Surrogate-model predictions

With ML-estimated r2SCAN, we obtain for the Mn interstitial in charge state +2 in ZnSe (space group F-43m) (zinc-blende) a diffusion barrier of 0.54 eV.
Calculations on a nearest-neighbor pair of Y on the Al site and Be in place of one Al atom in α-Al2O3 with ML-predicted HSE06 yield a fixed-charge binding energy (q = +2) of 0.62 eV.
With ML-estimated HSE06, we obtain for Ta migration by the interstitial mechanism in GaN (space group P63mc) (wurtzite, charge +1) an activation energy for migration of 1.45 eV.
Calculations on one Al atom in place of a host C atom in the first coordination shell of F substituting for C in 4H-SiC with ML-HSE06 yield a fixed-charge binding energy for Al_C(0) + F_C(+1) → Al_C–F_C(+1) of 1.88 eV.
With ML-predicted HSE06, we obtain for a nearest-neighbor pair of a Li atom at an interstitial site and a V_Zn vacancy in wurtzite ZnO (space group P63mc) (remark: shallow levels aren't counted) a +1/0 level, VBM-referenced of 0.08 eV.
Calculations on Pt substituting for Si and an extra Fe atom between lattice sites side by side in diamond cubic Si (space group Fd-3m) with ML-predicted HSE06 yield a binding energy (positive if they attract) (Pt_Si(0) + Fe_i(+1) → Pt_Si–Fe_i(+1)) of 0.71 eV.
With ML-HSE06, we obtain for substitutional In on the Zr sublattice paired with interstitial Fe in monoclinic ZrO2 a binding energy for In_Zr(-1) + Fe_i(+1) → In_Zr–Fe_i(0) of 0.45 eV.
With ML-r2SCAN, we obtain for Re_i(+3) in rutile SnO2 a migration barrier of 1.92 eV.
With estimated HSE06, we obtain for a nearest-neighbor pair of Ga substituting for Hf and substitutional F on the O sublattice in zircon-type HfSiO4 a binding energy of the complex formed via F_O(+1) + Ga_Hf(-1) → F_O–Ga_Hf(0) of 0.94 eV.
With ML-estimated HSE06, we obtain for an extra, interstitial Li atom beside a F interstitial in germanium a complex binding energy with E_F at the valence band's top of 0.31 eV.
With surrogate HSE06, we obtain for Pt on Ge's site next to interstitial N in zinc-blende SiGe (space group F-43m) (an ordered alloy) (remark: shallow levels aren't counted) a transition level above valence band (0/-1) of 0.48 eV.
Calculations on W on Sc's site next to Y on Sc's site in bixbyite Sc2O3 with ML-estimated HSE06 yield a binding energy of the pair in charge state +3 of 0.17 eV.
Calculations on cadmium replacing a boron atom paired with interstitial carbon in c-BN with ML-predicted HSE06 yield a binding energy (positive if they attract) (Cd_B(-1) + C_i(0) → Cd_B–C_i(-1)) of 0.97 eV.
With ML-estimated HSE06, we obtain for the first-neighbour pair formed by Zn at a site normally held by La and Ge on the La sublattice in hexagonal La2O3 (space group P-3m1) (remark: shallow levels aren't counted) a transition level above valence band (-2/-4) of 4.57 eV.
With estimated HSE06, we obtain for Ba at a Si site paired with an extra, interstitial F atom in α-quartz SiO2 (remark: shallow levels aren't counted) a transition level above valence band (-1/-2) of 3.87 eV.
With estimated HSE06, we obtain for Cu_int in charge state 0 in BAs (zinc-blende) a migration enthalpy of 1.09 eV.